crystal & symmetry & method & γ_surf [J/m^2] \\
\hline
BaAs (1 0 0) surface & #61 & ML-r²SCAN+rVV10 & 0.62 \\